# ML estimates for real and hypothetical materials (not calculations)

Zr4Au2B (space group Fd-3m) / ML-r2SCAN / ρλ: 27.5 ×10⁻¹⁶ Ω m²
CuNiAu2O4 (space group P-31m) / ML-r2SCAN / T_MFA: 269 K